Machine-learning estimates for materials that may not exist (not calculations):

WZrHfBaO$_{8}$ (space group No. 115) | ML-r2SCAN shifted to the HSE06 gap | Abbe number 31
Nd2Ti17 (space group R-3m) | ML-DFT (r2SCAN) | reflectance (633 nm) 59 %